Throughout this document, values are a machine-learned model's estimates of what the named functional would produce, not calculations or measurements. Some random noise has been added.

Going by ML-predicted HSE06 hybrid DFT, the binding energy (separated minus paired, all defects neutral) for a single Ta atom replacing Mo immediately neighbouring the Au adatom in monolayer MoSe₂ should be about 1.2 eV.
Within the ML-predicted r2SCAN meta-GGA approximation, the work of separation (relaxed, with the impurity staying on whichever surface gives the lower energy) for an overlayer of Ag (111) on Zr-terminated CaZrO₃ (010) with 5.2 atoms/nm² of O at the buried interface (remark: not checked against measurements) takes the value 1.3 J/m^2.
The ML-predicted r2SCAN meta-GGA functional places the energy of segregation (dopant at the optimal interface site minus dopant in the semiconductor) for one Sb atom in place of a host Ge atom in the interfacial region of TaMoN/Ge (001) (remark: an idealized interface) at about -1.0 eV.
In this work, the segregation energy for interstitial Au at the interface that SiGe (001) forms with a-Al₀.₉Mg₀.₁O₁.₄₅ (remark: an idealized interface; a learned potential made the glass) at the ML-predicted r2SCAN meta-GGA level is -1.6 eV.
With ML-predicted r2SCAN+rVV10, the work of separation (relaxed separated slabs minus the joined interface, per unit area, with the impurity on its preferred side) for W (110) deposited over 6.2e14 Cl atoms per square centimetre on LaAlO₃ (101̄4) (remark: this method failed a lab check: a work of adhesion's change between two substrates) is 0.5 J/m^2.
The ML-predicted HSE06 hybrid DFT functional places the association energy for neutral defects (> 0 is attractive) for B_i-O_As in zinc-blende aluminum arsenide at 3.18 eV.
ML-predicted HSE06 hybrid DFT | a substitutional Ti impurity at the Ga site neighboring a substitutional Co impurity at the Ga site (Ti_Ga–Co_Ga) in zinc blende gallium arsenide | E_b (isolated defects minus complex) for neutral pair from neutral constituents | 0.5 eV
This section concerns N substituting for Si at the Si (111) face beneath a layer of PdGa (remark: an idealized interface), whose minimum segregation energy (interface minus semiconductor interior, at the most favourable site) in ML-predicted r2SCAN meta-GGA is about -2.5 eV.
Note on the Au-on-Mo substitution and Au occupying one Mo site on neighbouring sites in monolayer MoSe₂: binding energy (energy released when two neutral defects form a neutral pair) with ML-predicted HSE06 hybrid DFT is 1.4 eV.
For Pt_{N}-Nbᵢ in sinoite (N₂OSi₂), the Eb for neutral pair from neutral constituents (isolated defects minus complex) expected from ML-predicted HSE06 hybrid DFT is 3.2 eV.
Evaluating the binding energy (positive if they attract) (between neutral defects) for the complex formed by a substitutional Nb dopant and interstitial Cl in Si with ML-predicted HSE06 hybrid DFT gives 3.2 eV.
